According to ML-HSE06, the AlSiTe3(0001) surface (space group P-31m) (from the bulk band edges) has an ionization potential of 5.72 eV.

At the ML-HSE06 level, the Ca3Sb2S8(111) surface (space group P-4n2) (from the bulk band edges) shows an ionization potential of 6.25 eV.

At the ML-HSE06 level, the (110) surface of PdGeSe3 (space group C2/m) (from the bulk band edges) shows an ionization potential of 6.15 eV.

At the ML-r2SCAN level, the (0001) surface of Cs2LiBiF6 (space group R3m) (from the bulk band edges) shows an ionization potential of 5.51 eV.

According to ML-r2SCAN, the (010) surface of Ag2HgSiS4 (space group Pmn21) (from the bulk band edges) has an ionization potential of 5.64 eV.

At the ML-HSE06 level, the (111) surface of Si3N4 (space group Fd-3m) (from the bulk band edges) shows an ionization potential of 6.58 eV.

At the ML-HSE06 level, the (001) surface of AgGa5Te8 (space group P43212) (from the bulk band edges) shows an ionization potential of 5.09 eV.

At the ML-r2SCAN level, the (10-10) surface of BiTiSbO6 (space group P-31c) (from the bulk band edges) shows an ionization potential of 5.88 eV.

At the ML-HSE06 level, the (111) surface of RbSbF6 (rubidium hexafluoroantimonate) (space group Fm-3m) (from the bulk band edges) shows an ionization potential of 10.97 eV.

According to ML-r2SCAN+rVV10, the (010) surface of Li3SrP2 (space group C2/m) (from the bulk band edges) has an ionization potential of 3.41 eV.

At the ML-r2SCAN+rVV10 level, the (100) surface of potassium barium tantalum sulfide (KBaTaS4) (space group Pnma) (from the bulk band edges) shows an ionization potential of 5.19 eV.

According to ML-HSE06, the K2Cr(PS4)2·2H2O(011) surface (space group P21/c) (from the bulk band edges) has an ionization potential of 5.22 eV.